Approximate values from a learned model for known or invented materials

Crystal  Space group  Functional  Resistivity–mean free path product (ρλ) [×10⁻¹⁶ Ω m²]
SnTaSb  I-42m, #121  ML-r²SCAN  39.2
AcGe2  Cmmm, #65  ML-r²SCAN  20.9
AgSb2OSe3  R-3m, #166  ML-r2SCAN+rVV10  41.0
Y4Al2Te2Pt15  I4/mmm, #139  ML-r²SCAN  24.5
Bi3CaSe6  P21/m, #11  ML-r2SCAN+rVV10  69
YBi2O4Te  P4/mmm  ML-r²SCAN  41.5
Mg8Ni3Bi2  Cmmm  ML-r²SCAN  26.9
FeZrP  Pnma, #62  ML-r²SCAN  30.8
BiYLa  I4/mmm, #139  ML-r²SCAN  22.3
Sn16NiIn4Ca3  Aea2, #41  ML-r²SCAN  21.8
InLa3Te2  Fddd, #70  ML-r2SCAN+rVV10  67
Nb2SrO5  Cmmm, #65  ML-r²SCAN  22.2
HgGe15  P-1  ML-r2SCAN+rVV10  245
V4GePt2Zn  P-6m2, #187  ML-r²SCAN  19.4
Zn3Y2Ca2  R-3m, #166  ML-r²SCAN  30.5
In2PtSc  Pm, #6  ML-r²SCAN  19.4
La2TiAl2Zn4Si3  P3m1  ML-r²SCAN  39.7
Zn4Sr3Si4  Immm, #71  ML-r²SCAN  34.6
YSrPb2S4  P2/m, #10  ML-r2SCAN+rVV10  35.5
Ti5C4O2  R-3m, #166  ML-r²SCAN  33.3
MoFe6Al5  Pc  ML-r²SCAN  28.5
AlInZrMg  Pmmm, #47  ML-r²SCAN  17.5
Pd2Ni4In6CdNb4  P-4m2, #115  ML-r²SCAN  26.0
LiTb6Mg22  R3m  ML-r²SCAN  25.8
BeYPtIn  F-43m  ML-r²SCAN  15.0
Mn6TiSe5  P4mm, #99  ML-r²SCAN  79
Pt2NiIr  I4/mmm, #139  ML-r²SCAN  7.7
ZnHf2Ce4C3N  Fmmm, #69  ML-r²SCAN  28.5
Cu6La5Ca5  Pm, #6  ML-r²SCAN  33.8
Sn6Cu6Sr  Immm, #71  ML-r²SCAN  16.3
La2Pd3Ba  P6/mmm, #191  ML-r²SCAN  19.5
W2CSb2  R-3m, #166  ML-r2SCAN+rVV10  15.1